Output of a DFT surrogate for materials that may not exist (not calculations)

A Fe-on-Ga substitution in Ga2Se3 (Cc, No. 9) was studied in ML-r2SCAN with HSE06 band edges (remark: further charges may be stable), where its (0/−) CTL above the VBM equals 1.00 eV.

A Ge-on-P substitution in ZnP2 (P21/c, No. 14) was studied in ML-hybrid DFT (HSE06) (remark: further charges may be stable), where its (0/−) CTL above the VBM equals 0.87 eV.

Within ML-hybrid DFT (HSE06), a Sb-on-Te substitution in B3 BeTe (remark: further charges may be stable) is found to have a (0/−) CTL above the VBM of 0.60 eV.

Within ML-r2SCAN with HSE06 band edges, a Fe-on-Sr substitution in GaCuSr2O3S (P4/nmm, No. 129) (remark: further charges may be stable) is found to have a (0/−) CTL above the VBM of 1.89 eV.

Within ML-hybrid DFT (HSE06), a F-on-S substitution in GaAgS2 (I-42d, No. 122) (remark: further charges may be stable) is found to have a (0/−) CTL above the VBM of 1.78 eV.

Within ML-hybrid DFT (HSE06), a N-on-P substitution in BiZnSr2P (P21/m, No. 11) (remark: further charges may be stable) is found to have a (0/−) CTL above the VBM of 0.92 eV.

Mn on Mg's site in Mg2MnWO6 (R3) was studied in ML-r2SCAN with HSE06 band edges (remark: further charges may be stable), where its (0/−) CTL above the VBM equals 3.48 eV.

Within ML-hybrid DFT (HSE06), an Al-on-Si substitution in MgLi2Si (P-43m, No. 215) (remark: further charges may be stable) is found to have a (0/−) CTL above the VBM of 0.02 eV.

Within ML-hybrid DFT (HSE06), a Co-on-Hf substitution in HfSr6O8 (Fm-3m, No. 225) (remark: further charges may be stable) is found to have a (0/−) CTL above the VBM of 1.76 eV.

A P-on-Se substitution in Ge2SeS (Pmc21, No. 26) was studied in ML-r2SCAN+rVV10 with HSE06 band edges (remark: further charges may be stable), where its (0/−) CTL above the VBM equals 0.17 eV.

Within ML-DD-RSH-CAM, H at an interstitial site in InTl2I3 (Immm, No. 71) (remark: further charges may be stable) is found to have a (0/−) CTL above the VBM of 1.15 eV.

An Al-on-C substitution in SiC (F-43m, No. 216) was studied in ML-r2SCAN with HSE06 band edges (remark: further charges may be stable), where its (0/−) CTL above the VBM equals 1.92 eV.

F on S's site in Li10Se4S (R-3m) was studied in ML-r2SCAN with HSE06 band edges (remark: further charges may be stable), where its (0/−) CTL above the VBM equals 3.47 eV.

Antisite Te on the Y sublattice in Y6Si2SnTe12Se2 (C2/m, No. 12) was studied in ML-DD-RSH-CAM (remark: further charges may be stable), where its (0/−) CTL above the VBM equals 0.72 eV.

Within ML-r2SCAN with HSE06 band edges, a Mg-on-Sc substitution in Sc4TeS5 (C2/m, No. 12) (remark: further charges may be stable) is found to have a (0/−) CTL above the VBM of 0.13 eV.

A N-on-O substitution in Zn2K2TeO6 (C2/m, No. 12) was studied in ML-hybrid DFT (HSE06) (remark: further charges may be stable), where its (0/−) CTL above the VBM equals 2.26 eV.